## monolayer GaTe on NbN(100)
ML-r2SCAN+rVV10 results
unrelaxed work of separation: 0.86 J/m²

## ML SnS on a ZrSiTe electrode
ML-r2SCAN+rVV10 results
unrelaxed work of separation: 0.33 J/m²

## monolayer GeS on Y(10-10)
ML-r2SCAN+rVV10 results
unrelaxed work of separation: 5.11 J/m²

## monolayer GeSe on NiSi2(111)
ML-r2SCAN+rVV10 results
unrelaxed work of separation: 1.09 J/m²

## ML WSSe (S side down) on a ZrSiTe electrode
ML-r2SCAN+rVV10 results
unrelaxed work of separation: 0.28 J/m²

## ML α-In2Se3 (tetrahedral In down) on a HfTe2 electrode
ML-r2SCAN+rVV10 results
unrelaxed work of separation: 0.26 J/m²

## monolayer WSSe (Se side down) on Au(111)
ML-r2SCAN+rVV10 results
unrelaxed work of separation: 0.60 J/m²

## ML MoSi2N4 on a Sn (101) electrode
ML-r2SCAN+rVV10 results
unrelaxed work of separation: 0.29 J/m²

## ML MoSSe (S side down) on an IrO2 (110) electrode
ML-r2SCAN+rVV10 results
unrelaxed work of separation: 0.52 J/m²

## monolayer WSi2N4 on TiSe2
ML-r2SCAN+rVV10 results
unrelaxed work of separation: 0.29 J/m²

## ML Bi2Te3 on an Au (111) electrode
ML-r2SCAN+rVV10 results
unrelaxed work of separation: 0.75 J/m²

## ML PtTe2 on an As (0001) electrode
ML-r2SCAN+rVV10 results
unrelaxed work of separation: 0.30 J/m²